Estimated by a model fitted to DFT

We ran ML-HSE06 on a Cl$_\text{O}$-Mo$_\text{Ga}$ pair in beta-gallium oxide in C2/m and found that its binding energy of the complex (Cl$_\text{O}^{+1}$ + Mo$_\text{Ga}^{+1}$ → (Cl$_\text{O}$-Mo$_\text{Ga}$)$^{+2}$, positive = bound) is -0.56 eV. We ran surrogate HSE06 on a Nb$_\text{Si}$-N$_\text{i}$ pair in 4H-silicon carbide (remark: shallow levels aren't counted) and found that its (0/+1) level relative to the valence band maximum is 1.04 eV. We ran estimated r2SCAN on Fe$_\text{i}$ migration in cuprite cuprous oxide (doubly positive) and found that its migration barrier is 0.65 eV. We ran estimated HSE06 on a Ge$_\text{Sn}$-Na$_\text{i}$ pair in rutile tin dioxide in P4$_2$/mnm and found that its binding energy of the complex (Fermi energy at mid-gap, positive = bound) is 0.18 eV. We ran estimated HSE06 on a B$_\text{C}$-Bi$_\text{C}$ pair in cubic carbon in Fd$\bar{3}$m and found that its binding energy of the complex (B$_\text{C}^{-1}$ + Bi$_\text{C}^{+1}$ + h⁺ → (B$_\text{C}$-Bi$_\text{C}$)$^{+1}$, positive = bound) is 2.27 eV. We ran surrogate r2SCAN on Mo$_\text{i}$ migration in bulk 2H-tungsten diselenide (net charge 0) and found that its migration barrier is 1.41 eV. When a La$_\text{In}$-Co$_\text{i}$ pair in monoclinic IGZO in P2/m (ordered alloy) is calculated with estimated HSE06, the binding energy of the complex (La$_\text{In}^{0}$ + Co$_\text{i}^{+3}$ → (La$_\text{In}$-Co$_\text{i}$)$^{+3}$, positive = bound) is 0.19 eV. When an As$_\text{N}$-Hf$_\text{Ga}$ pair in wurtzite gallium nitride is calculated with ML-estimated HSE06, the binding energy of the complex (As$_\text{N}^{+1}$ + Hf$_\text{Ga}^{+1}$ → (As$_\text{N}$-Hf$_\text{Ga}$)$^{+2}$, positive = bound) is -0.53 eV. We ran ML-estimated HSE06 on a Sn$_\text{Zn}$-Zr$_\text{Zn}$ pair in zincite (zinc oxide) (remark: shallow levels aren't counted) and found that its (+3/+4) level relative to the valence band maximum is 1.59 eV. We ran ML-predicted r2SCAN on Ca migration by the vacancy mechanism in CdTe in F-43m (zinc-blende, on Cd's site, paired with a vacancy of Cd, charge -2) and found that its migration barrier is 1.29 eV. When a P$_\text{Ge}$-S$_\text{Ge}$ pair in germanium-I is calculated with ML-estimated HSE06, the binding energy of the complex (P$_\text{Ge}^{+1}$ + S$_\text{Ge}^{0}$ → (P$_\text{Ge}$-S$_\text{Ge}$)$^{+1}$, positive = bound) is 0.92 eV. We ran surrogate HSE06 on a Be$_\text{Al}$-Va$_\text{O}$ pair in α-alumina in R$\bar{3}$c and found that its binding energy of the complex (Be$_\text{Al}^{0}$ + Va$_\text{O}^{+2}$ → (Be$_\text{Al}$-Va$_\text{O}$)$^{+2}$, positive = bound) is 1.25 eV. When a C$_\text{O}$-I$_\text{O}$ pair in monoclinic zirconia in P2$_1$/c is calculated with ML-predicted HSE06 (remark: shallow levels aren't counted), the (+3/+5) level relative to the valence band maximum is 2.59 eV. We ran estimated HSE06 on a Lu$_\text{Al}$-Va$_\text{Al}$ pair in B3 aluminum arsenide and found that its binding energy of the complex (neutral defects, positive = bound) is 0.33 eV. When I migration by the interstitial mechanism in SiGe in F-43m (ordered zinc-blende, charge -1) is calculated with ML-r2SCAN, the migration barrier is 1.42 eV. When an Al$_\text{Hf}$-Be$_\text{Hf}$ pair in monoclinic ordered Hf$_{0.5}$Zr$_{0.5}$O$_2$ in Pc (ordered alloy) is calculated with surrogate HSE06, the binding energy of the complex (Al$_\text{Hf}^{0}$ + Be$_\text{Hf}^{0}$ → (Al$_\text{Hf}$-Be$_\text{Hf}$)$^{0}$, positive = bound) is 1.43 eV. When diffusion of lanthanum-site niobium via lanthanum vacancies in hexagonal lanthanum oxide (singly negative) is calculated with estimated r2SCAN, the migration barrier is 2.07 eV. We ran ML-predicted HSE06 on a Ni$_\text{W}$-K$_\text{i}$ pair in tungstenite (tungsten disulfide) in P6$_3$/mmc and found that its binding energy of the complex (Fermi energy at the valence band edge, positive = bound) is 0.18 eV. When a Mg$_\text{Hf}$-Li$_\text{i}$ pair in o-hafnium oxide in Pca2$_1$ is calculated with ML-HSE06 (remark: shallow levels aren't counted), the (−3/−1) level relative to the valence band maximum is 5.96 eV. When a vacancy of N next to a vacancy of N in Si2N2O in Cmc21 is calculated with ML-predicted HSE06, the binding energy of the complex (Va$_\text{N}^{-1}$ + Va$_\text{N}^{0}$ → (Va$_\text{N}$-Va$_\text{N}$)$^{-1}$, positive = bound) is 1.31 eV. We ran ML-predicted HSE06 on a Ta$_\text{Be}$-Y$_\text{Be}$ pair in wurtzite beryllium oxide in P6$_3$mc and found that its binding energy of the complex (Ta$_\text{Be}^{+1}$ + Y$_\text{Be}^{+1}$ → (Ta$_\text{Be}$-Y$_\text{Be}$)$^{+2}$, positive = bound) is -0.25 eV. We ran ML-estimated HSE06 on a Hf$_\text{Si}$-P$_\text{O}$ pair in alpha-quartz silica (remark: shallow levels aren't counted) and found that its (+1/+2) level relative to the valence band maximum is 1.69 eV. We ran estimated r2SCAN on Si$_\text{i}$ migration in zinc-blende boron arsenide (net charge +4) and found that its migration barrier is 2.52 eV. When an Al$_\text{Si}$-Mn$_\text{i}$ pair in zircon (ZrSiO$_4$) is calculated with surrogate HSE06, the binding energy of the complex (Al$_\text{Si}^{-1}$ + Mn$_\text{i}^{+3}$ → (Al$_\text{Si}$-Mn$_\text{i}$)$^{+2}$, positive = bound) is 1.7 eV.